Surrogate-model predictions

Q: What does estimated HSE06 hybrid DFT give for a Ca-for-Ga substitution complexed with vanadium at an interstitial site in gallium nitride (remark: shallow levels aren't counted)?
A: The transition level below conduction band (+1/0) is 0.59 eV.

Task: estimate the ML-estimated HSE06 hybrid DFT result for a Fe-for-Ga substitution complexed with a Si-for-Ga substitution in β-gallium(III) oxide (remark: shallow levels aren't counted).
Answer: transition level above valence band (+2/+1) 0.39 eV

Task: estimate the ML-HSE06 hybrid DFT result for Hf on La's site next to Hf on La's site in hexagonal La2O3 (P-3m1).
Answer: binding energy (positive if they attract) (Hf_La(+1) + Hf_La(+1) → Hf_La–Hf_La(+2)) 0.28 eV

Q: What does surrogate HSE06 hybrid DFT give for a C-for-Al substitution complexed with Cr at an interstitial site in corundum (aluminum oxide)?
A: The binding energy (positive if they attract) (C_Al(-2) + Cr_i(0) → C_Al–Cr_i(-2)) is 4.2 eV.

Task: estimate the estimated HSE06 hybrid DFT result for F at an interstitial site complexed with F at an interstitial site in zinc oxide.
Answer: binding energy (positive if they attract) (F_i(0) + F_i(0) → F_i–F_i(0)) 1.67 eV

Q: What does ML-predicted HSE06 hybrid DFT give for Li at an interstitial site complexed with Mn at an interstitial site in germanium?
A: The binding energy (positive if they attract) (Fermi level at the conduction band's bottom) is 0.38 eV.

Q: What does estimated HSE06 hybrid DFT give for B on Zr's site next to a vacancy of O in monoclinic ZrO2 (P21/c) (remark: shallow levels aren't counted)?
A: The transition level above valence band (-1/-2) is 5 eV.

Q: What does estimated HSE06 hybrid DFT give for a Be-for-Ca substitution complexed with a Cu-for-Ca substitution in fluorite calcium fluoride (remark: shallow levels aren't counted)?
A: The transition level above valence band (0/-1) is 3.71 eV.

Q: What does estimated HSE06 hybrid DFT give for a Ba-for-B substitution complexed with Mn at an interstitial site in hexagonal boron nitride (remark: shallow levels aren't counted)?
A: The transition level above valence band (+2/+1) is 0.66 eV.

Task: estimate the ML-HSE06 hybrid DFT result for a substitutional N impurity complexed with Cu at an interstitial site in cubic diamond (carbon).
Answer: binding energy (positive if they attract) (N_C(0) + Cu_i(0) → N_C–Cu_i(0)) 3.09 eV

Q: What does ML-predicted HSE06 hybrid DFT give for an As-for-Zn substitution complexed with a Re-for-Zn substitution in IGZO (P2/m, #10) (an ordered alloy)?
A: The binding energy (positive if they attract) (Fermi level at mid-gap) is -1.09 eV.

Task: estimate the ML-HSE06 hybrid DFT result for a B-for-Mo substitution complexed with a Zn-for-Mo substitution in 2H-molybdenum disulphide (P63/mmc, #194) (remark: shallow levels aren't counted).
Answer: transition level below conduction band (-1/-2) 0.78 eV